Estimated by a model fitted to DFT

I4/mcm Pt3Ge(112) on I4/mcm Cr5B3(001) was studied in ML-predicted r2SCAN+rVV10, where its work per unit area to separate the interface into two free surfaces equals 4.8 J/m².
Within ML-predicted r2SCAN+rVV10, R-3m As(0001) on R-3 ZnPdF6(0001) (remark: this method failed a lab check: work of separation) is found to have a work per unit area to separate the interface into two free surfaces of 0.9 J/m².
CoPt (101) grown on Hf<sub>2</sub>Si (211) was studied in ML-predicted r2SCAN+rVV10, where its work per unit area to separate the interface into two free surfaces equals 4.3 J/m².
RuAl (111) grown on MgCl<sub>2</sub> (0001) was studied in ML-predicted r2SCAN+rVV10 (remark: this method failed a lab check: work of separation), where its work per unit area to separate the interface into two free surfaces equals 0.5 J/m².
Within ML-predicted r2SCAN+rVV10, Na (110) in contact with TiSi (210) (remark: this method has passed no lab check, and failed one on pairs that react) is found to have a reversible work per unit area to separate the interface into two free surfaces of 1.1 J/m².
MnAl (201) grown on CaI<sub>2</sub> (0001) was studied in ML-predicted r2SCAN+rVV10 (remark: this method failed a lab check: work of separation), where its work per unit area to separate the interface into two free surfaces equals 0.3 J/m².
Within ML-predicted r2SCAN+rVV10, tetragonal PbTiO<sub>3</sub> (100) grown on ZnCl<sub>2</sub> (100) is found to have a work per unit area to separate the interface into two free surfaces of 0.8 J/m².
Within ML-predicted r2SCAN+rVV10, Ni (111) grown on KSmS<sub>2</sub> (10-14) (remark: this method failed a lab check: work of separation) is found to have a work per unit area to separate the interface into two free surfaces of 1.5 J/m².